Surrogate-model predictions

Fm-3m RbF(100) on P63/mmc MoSe2(0001) was studied in surrogate r2SCAN+rVV10, where its interface separation energy equals 0.25 J/m^2. Within surrogate r2SCAN+rVV10, Pm-3m HoHg(100) on P-3m1 MgI2(0001) (remark: this method failed a lab check: work of separation) is found to have an interface separation energy of 0.52 J/m^2. Within surrogate r2SCAN+rVV10, Pm-3m YAg(110) on Cmcm Zr3AlN(021) is found to have an interface separation energy of 2.59 J/m^2. Within surrogate r2SCAN+rVV10, Fm-3m Ca(111) on I4/m Ti5Se4(100) is found to have an interface separation energy of 1.06 J/m^2. Within surrogate r2SCAN+rVV10, Pm-3m ZrRh3(111) on R-3m Y2C(0001) is found to have an interface separation energy of 3.51 J/m^2. Within surrogate r2SCAN+rVV10, Fm-3m PtSn2(110) on Pm-3m TbHg(111) is found to have an interface separation energy of 2.12 J/m^2. Within surrogate r2SCAN+rVV10, Fd-3m YNi2(100) on P42/mmc PtS(112) (remark: this method failed a lab check: work of separation) is found to have an interface separation energy of 4.12 J/m^2. Fm-3m PrH2(111) on P63/mmc La(0001) was studied in surrogate r2SCAN+rVV10, where its interface separation energy equals 1.61 J/m^2.